Within ML-DFT-HSE06, Si on Ga's site in BiIn2GaS6 in P21/m (remark: further charges may be stable) is found to have an E(+/0) - E_VBM of 2.63 eV.